Surrogate-model predictions

## diamond cubic Si (Fd-3m), niobium in place of one silicon atom paired with phosphorus in place of one silicon atom
estimated HSE06 results
remark: shallow levels aren't counted
+1/0 level relative to the VBM: 0.87 eV